formula	symmetry	system	method	remark	result
BaIrPtZn3	P6/mmm	(0001) surface	ML-r2SCAN	-	work function 2.72 eV
BrCl3H4Na	I4/mmm	-	ML-r2SCAN	-	formation energy -0.78 eV per atom
As2O17Sr9Zn3	Cc	-	ML-r2SCANh	-	formation energy -2.44 eV per atom
Co2Si (100) on top of SnO2 (101)	-	-	ML-r2SCAN+rVV10	this method failed a lab check	work of separation 2.87 J/m²
Be7Pt11RuSi7	P4mm	-	ML-r2SCAN	-	predicted band gap 0.00 eV
mercury(II) sulfide	F-43m	Li replacing Hg	ML-r2SCAN+rVV10 with HSE06 band edges	further charges may be stable	transition level above valence band (0/-1) 0.04 eV
PH3S12O2F6	Cm	-	ML-r2SCAN+rVV10	-	hole mass 4.6 m_e
Ba4Ca7Ga4Pt5Si2	R3m	-	ML-r2SCAN	-	formation energy -0.78 eV per atom
Ba2O8Ru3	C2/m	-	ML-r2SCAN and HSE06	-	static dielectric constant 13.6
La2CuScO6	P21/c	(101) surface	ML-r2SCAN+U+rVV10	-	ionization energy 5.52 eV
Ge3SbSe6	P21/m	-	ML-r2SCAN+rVV10	-	formation energy -0.21 eV per atom
FePb2Sb	C2/m	(001) surface	ML-r2SCAN+rVV10	-	work function 3.90 eV
As7Bi3La2	Pbam	-	ML-HSE06+D3	without LO-TO splitting	highest zone-center phonon 231 cm⁻¹
Cu2SiS3 (010) grown on CuInSe2 (101)	-	-	ML-r2SCAN+rVV10 with HSE06 band edges	-	valence offset (film less substrate) -0.18 eV
Au2LaRh2	P4/nmm	(112) surface	ML-BEEF-vdW, on RPBE's structures	-	adsorption energy of H by BEEF-vdW -0.52 eV
Tl (0001)/1L-SnSe2 contact	-	-	ML-r2SCAN+rVV10	-	unrelaxed work of separation 0.75 J/m²